formula, space group, system, method, remark, result
Hf16ScU7Ir16, "P4mm, tetragonal", -, ML-r2SCAN, -, predicted band gap 0.0 eV
Ti3WCu2, "P4/mmm, tetragonal", -, ML-r2SCAN, -, plasma frequency 3.9 eV
Ca2NiZn3Ge4, "P-4m2, tetragonal", -, ML-r2SCAN, -, plasma frequency 4.9 eV
Ce3ZrO8, C2/c, -, ML-HSE06, -, predicted band gap 3.5 eV
Cs3NaHf8Sb8O4, "I4mm, tetragonal", -, ML-r2SCAN, -, mean linear thermal expansion at 300 K 13 ppm/K
Sb22As12Si12Se54 glass, -, -, ML-HSE06, a learned potential made the glass, predicted gap without tail states 2.1 eV
SrZn2Si2O7·H2O, "Aea2, orthorhombic", "(Sr_Zn + Zn_Sr) defect complex, charge: 0", ML-r2SCAN, -, energy to exchange two nearby atoms 2.7 eV
yttrium (0001)/magnesium fluoride (101) (rutile structure) stack, -, -, ML-r2SCAN+rVV10, this method failed a lab check, work of separation 1.1 J/m²
MgFe5Ge2, P4/mmm, -, ML-r2SCAN, -, plasma frequency 4.5 eV
Si3H4C2O2, I-42d, -, ML-r2SCAN, -, electronic permittivity 2.8
NaSi17, "R-3m, rhombohedral", -, ML-r2SCAN, -, energy of formation 0.0 eV per atom
CsIn(PO4)2, "P-1, triclinic", -, ML-HSE06, -, predicted band gap 5.0 eV
Ti, P63/mmc, dilute Hf solute, ML-r2SCAN, -, heat of solution from its element 0.2 eV
In3BaO, "Cmcm, orthorhombic", "neutral oxygen vacancy defect, O-rich growth conditions", ML-r2SCAN, -, defect formation energy 4.2 eV
"Cd0.6875Zn0.3125Se/In0.3125Ga0.6875As0.875P0.125 interface, coherently strained to (001)-oriented InP", -, -, ML-HSE06 + spin-orbit coupling, this method failed a lab check, hole barrier from the first layer into the second -0.8 eV
amorphous Si72H21B7 at 2.176 g/cm³, -, -, ML-r2SCAN, a learned potential made the glass, static dielectric constant 15
zirconium silicon selenide contact to 1L-PbI2, -, -, ML-r2SCAN+rVV10, -, unrelaxed work of separation 0.2 J/m²
ScVO4, I41/amd, "neutral V vacancy, V-rich", ML-r2SCAN, -, defect formation energy 12.9 eV
amorphous Ta71Nb24La5 oxide, -, -, ML-r2SCAN+rVV10, a learned potential made the glass, Young's modulus 83 GPa
K3Fe2Br9 (20-21), "P6_3/mmc, hexagonal", -, ML-r2SCAN+U, -, surface energy 0.1 J/m²
MgIn4P4S, "R3m, rhombohedral", -, ML-r2SCAN and r2SCAN+rVV10, -, electronic permittivity 7.9
P76Bi18Zr6 glass, -, -, ML-r2SCAN, a learned potential made the glass; the modulus is about 15% above a fully relaxed glass's, Young's modulus 44 GPa
La3ONSe2, "C2/m, monoclinic", -, ML-HSE06, -, predicted band gap 2.7 eV
NaGaCr2O8, "P2_1, monoclinic", -, ML-r2SCAN, -, static permittivity 7